Crystal  Symmetry  Theory  Static dielectric constant
Ga₂MoO₆  I4̄2m  ML-r2SCAN  10.1